formula  space group  theory  permittivity at 633 nm (ε2)
tetragonal Ba-Ag-In-Sn compound BaAgIn$_2$Sn  I4mm, no. 107  ML-r²SCAN  25.5
tetragonal La$_4$Mn$_2$Ga$_3$Sb$_3$Ir$_8$  P4mm, no. 99  ML-r²SCAN  19.2
trigonal Hf-Mn-Pd compound HfMn$_3$Pd$_{12}$  P$\bar{3}$c1, no. 165  ML-r²SCAN  24.0
orthorhombic Zr$_3$CAs$_2$  Immm, no. 71  ML-r²SCAN  12.1
Hf2ScRh2Au3  R3m  ML-r²SCAN  13.5
Sc5As4N  I4/m  ML-r²SCAN  12.6
Mg3GdLaCa2  R-3m  ML-r²SCAN  12.1
monoclinic Ba-Pt-Ag compound Ba$_8$Pt$_2$Ag$_3$  C2/m, no. 12  ML-r²SCAN  6.7
Ta12Sn3As  Pmmm  ML-r²SCAN  27.3
cubic V$_6$SiP  Pm$\bar{3}$, no. 200  ML-r²SCAN  32.9
tetragonal Zr-Rh-Pt compound ZrRh$_2$Pt  P4/mmm, no. 123  ML-r²SCAN  19.7
orthorhombic Sc-Cu-Zn compound Sc$_2$Cu$_4$Zn$_3$  Fmmm, no. 69  ML-r²SCAN  14.5
monoclinic zirconium iridium germanide (Zr$_2$IrGe)  P2$_1$/m, no. 11  ML-r²SCAN  18.7
orthorhombic Sr-Pd compound Sr$_3$Pd$_5$  Pbcm, no. 57  ML-r²SCAN  15.0
TiTa4Mo  C2/m  ML-r²SCAN  15.0
tetragonal Si$_5$RuAu$_4$  P4/mmm, no. 123  ML-r²SCAN  20.6